Machine-learning estimates, not calculations

We ran surrogate r2SCAN+rVV10 on Ca(001) deposited on TaN-terminated ε-TaN-type TaN(0001) (remark: this method has passed no lab check, and failed one on pairs that react) and found that its W<sub>sep</sub> is 3.05 J/m².
When P41212 Ti5Si4(001) on Fm-3m TaC(100) is calculated with surrogate r2SCAN+rVV10, the W<sub>sep</sub> is 2.47 J/m².
We ran surrogate r2SCAN+rVV10 on P-3m1 ZrSe<sub>2</sub>(0001) covered by Pn-3m Cu<sub>2</sub>O(111) and found that its W<sub>sep</sub> is 0.61 J/m².
We ran surrogate r2SCAN+rVV10 on I4/mmm TiAl<sub>3</sub>(001) covered by I4/mmm HfH<sub>2</sub>(112) and found that its W<sub>sep</sub> is 2.44 J/m².
We ran surrogate r2SCAN+rVV10 on TiN(001) deposited on ZnAl<sub>2</sub>O<sub>4</sub>(001) (remark: this method failed a lab check: a work of adhesion's change between two substrates) and found that its W<sub>sep</sub> is 2.35 J/m².
When R-3m RbYS<sub>2</sub>(0001) covered by I4/mmm Ba<sub>2</sub>SnO<sub>4</sub>(001) is calculated with surrogate r2SCAN+rVV10, the W<sub>sep</sub> is 0.21 J/m².
When Fd-3m PrMg<sub>2</sub>(100) covered by P4/mmm TaRu(110) is calculated with surrogate r2SCAN+rVV10, the W<sub>sep</sub> is 2.92 J/m².
When R3m BaTiO<sub>3</sub>(11-20) covered by P6<sub>3</sub>/mmc WSe<sub>2</sub>(0001) is calculated with surrogate r2SCAN+rVV10, the W<sub>sep</sub> is 0.34 J/m².